Estimates, from a fitted model

Each compound, then its ML-estimated energy gap [eV]
Ga4GeC4 | 1.83
CaBe2O2Cl2 (P21/c) | 7.13
YVO2 | 0.99
Cu2ZnGeSe3.8O0.2 | 1.36
B0.95Co0.05As | 1.51
TeS3 | 1.99
Mo0.17W0.83S1.44Se0.56 | 1.90
SbAs0.25P0.75 | 0.66